Approximate values from a learned model for real and hypothetical materials:

ML-HSE06 with spin–orbit coupling run on InAs/In0.4375Al0.375Ga0.1875As heterostructure, pseudomorphic on InAs(001) (remark: this method failed a lab check) finished: hole barrier from the first layer into the second = 0.01 eV
ML-HSE06 with spin–orbit coupling run on GaAs0.6875P0.3125/AlAs on AlSb(001) (remark: this method failed a lab check) finished: hole barrier from the first layer into the second = 0.49 eV
ML-HSE06 with spin–orbit coupling run on In0.25Ga0.75As/In0.25Ga0.75P heterostructure, pseudomorphic on InP(001) (remark: this method failed a lab check) finished: hole barrier from the first layer into the second = 0.22 eV
ML-HSE06 with spin–orbit coupling run on MgS/Si on Zn0.6875Cd0.3125S(001) (remark: this method failed a lab check) finished: hole barrier from the first layer into the second = -2.12 eV
ML-HSE06 with spin–orbit coupling run on Si0.75Ge0.25/In0.4375Al0.5625As0.1875P0.8125 on Ge(110) (remark: this method failed a lab check) finished: hole barrier from the first layer into the second = 0.68 eV
ML-HSE06 with spin–orbit coupling run on In0.875Ga0.125As0.875Sb0.125/In0.125Al0.4375Ga0.4375P heterostructure, pseudomorphic on GaAs(110) (remark: this method failed a lab check) finished: hole barrier from the first layer into the second = 1.16 eV
ML-HSE06 with spin–orbit coupling run on Al0.1875Ga0.8125As/Al0.25Ga0.75As0.5P0.5 heterostructure, pseudomorphic on GaAs(001) (remark: this method failed a lab check) finished: hole barrier from the first layer into the second = 0.19 eV
ML-HSE06 with spin–orbit coupling run on In0.625Ga0.375P/Si0.3125Ge0.6875 heterostructure, pseudomorphic on Si(110) (remark: this method failed a lab check) finished: hole barrier from the first layer into the second = -0.58 eV
ML-HSE06 with spin–orbit coupling run on In0.125Al0.875As/AlAs0.125P0.875 heterostructure, pseudomorphic on GaP(110) (remark: this method failed a lab check) finished: hole barrier from the first layer into the second = 0.80 eV
ML-HSE06 with spin–orbit coupling run on In0.5625Ga0.4375As/In0.0625Al0.9375As0.875Sb0.125 heterostructure, pseudomorphic on In0.9625Ga0.0375P(001) (remark: this method failed a lab check) finished: hole barrier from the first layer into the second = 0.27 eV
ML-HSE06 with spin–orbit coupling run on InAs0.3125P0.6875/Al0.3125Ga0.6875Sb heterostructure, pseudomorphic on In0.5625Ga0.4375As(001) (remark: this method failed a lab check) finished: hole barrier from the first layer into the second = -0.94 eV
ML-HSE06 with spin–orbit coupling run on Mg0.0625Zn0.9375O/Al0.8125Ga0.1875N heterostructure, pseudomorphic on ZnO(0001) (remark: this method failed a lab check) finished: hole barrier from the first layer into the second = 0.36 eV
ML-HSE06 with spin–orbit coupling run on In0.5625Al0.25Ga0.1875As0.25P0.75/Al0.6875In0.3125P heterostructure, pseudomorphic on InP(110) (remark: this method failed a lab check) finished: hole barrier from the first layer into the second = 0.18 eV
ML-HSE06 with spin–orbit coupling run on InAs/Hg0.0625Cd0.375Mg0.5625S heterostructure, pseudomorphic on InP(001) (remark: this method failed a lab check) finished: hole barrier from the first layer into the second = 1.80 eV
ML-HSE06 with spin–orbit coupling run on InAs0.75Sb0.25/Hg0.25Zn0.75Te on GaSb(110) (remark: this method failed a lab check) finished: hole barrier from the first layer into the second = 0.19 eV
ML-HSE06 with spin–orbit coupling run on In0.375Ga0.625As/CdSe heterostructure, pseudomorphic on InAs(001) (remark: this method failed a lab check) finished: hole barrier from the first layer into the second = 0.94 eV